formula & method & remark & threshold voltage shift [V] \\
\hline
a-SiO$_2$/(Ba,Po)O$_x$/a-HfO$_2$ (Ba:Po = 50:50 in the interlayer) & ML-r2SCAN meta-GGA & a learned potential made the glass; this method failed a lab check; the HfO2 is largely crystalline & -1.23 \\
a-SiO$_2$/(V,Gd)O$_x$/a-HfO$_2$ (V:Gd = 75:25 in the interlayer) & ML-r2SCAN meta-GGA & a learned potential made the glass; this method failed a lab check; the HfO2 is largely crystalline & -0.24 \\
a-SiO$_2$/(Sc,Ga)O$_x$/a-HfO$_2$ (Sc:Ga = 75:25 in the interlayer) & ML-r2SCAN meta-GGA & a learned potential made the glass; this method failed a lab check; the HfO2 is largely crystalline & -0.09 \\
a-SiO$_2$/(Zr,Ti)O$_x$/a-HfO$_2$ (Zr:Ti = 75:25 in the interlayer) & ML-r2SCAN meta-GGA & a learned potential made the glass; this method failed a lab check; the HfO2 is largely crystalline & -0.06 \\
a-SiO$_2$/(Mo,Ba)O$_x$/a-HfO$_2$ (Mo:Ba = 75:25 in the interlayer) & ML-r2SCAN meta-GGA & a learned potential made the glass; this method failed a lab check; the HfO2 is largely crystalline & -0.67 \\
a-SiO$_2$/(La,Na)O$_x$/a-HfO$_2$ (La:Na = 75:25 in the interlayer) & ML-r2SCAN meta-GGA & a learned potential made the glass; this method failed a lab check; the HfO2 is largely crystalline & -0.97 \\
amorphous SiO2/HfO2 with an oxide layer of 75% Dy and 25% Tl & ML-r2SCAN meta-GGA & a learned potential made the glass; this method failed a lab check; the HfO2 is largely crystalline & -0.59 \\
a-SiO$_2$/(Ti,Al)O$_x$/a-HfO$_2$ (Ti:Al = 75:25 in the interlayer) & ML-r2SCAN meta-GGA & a learned potential made the glass; this method failed a lab check; the HfO2 is largely crystalline & 0.01 \\
a-SiO$_2$/(Ti,P)O$_x$/a-HfO$_2$ (Ti:P = 75:25 in the interlayer) & ML-r2SCAN meta-GGA & a learned potential made the glass; this method failed a lab check; the HfO2 is largely crystalline & -0.21 \\
a-SiO$_2$/(Nb,La)O$_x$/a-HfO$_2$ (Nb:La = 75:25 in the interlayer) & ML-r2SCAN meta-GGA & a learned potential made the glass; this method failed a lab check; the HfO2 is largely crystalline & -0.28 \\
a-SiO$_2$/(Cs,Lu)O$_x$/a-HfO$_2$ (Cs:Lu = 75:25 in the interlayer) & ML-r2SCAN meta-GGA & a learned potential made the glass; this method failed a lab check; the HfO2 is largely crystalline & -1.74 \\
a-SiO$_2$/(Pa,Sr)O$_x$/a-HfO$_2$ (Pa:Sr = 75:25 in the interlayer) & ML-r2SCAN meta-GGA & a learned potential made the glass; this method failed a lab check; the HfO2 is largely crystalline & -0.37 \\
a-SiO$_2$/(Rb,Gd)O$_x$/a-HfO$_2$ (Rb:Gd = 75:25 in the interlayer) & ML-r2SCAN meta-GGA & a learned potential made the glass; this method failed a lab check; the HfO2 is largely crystalline & -1.72 \\
a-SiO$_2$/(Mg,Eu)O$_x$/a-HfO$_2$ (Mg:Eu = 50:50 in the interlayer) & ML-r2SCAN meta-GGA & a learned potential made the glass; this method failed a lab check; the HfO2 is largely crystalline & -0.38 \\
amorphous SiO2/HfO2 with an oxide layer of 75% Sc and 25% Ca & ML-r2SCAN meta-GGA & a learned potential made the glass; this method failed a lab check; the HfO2 is largely crystalline & -0.33 \\
a-SiO$_2$/(Te,V)O$_x$/a-HfO$_2$ (Te:V = 75:25 in the interlayer) & ML-r2SCAN meta-GGA & a learned potential made the glass; this method failed a lab check; the HfO2 is largely crystalline & -0.80 \\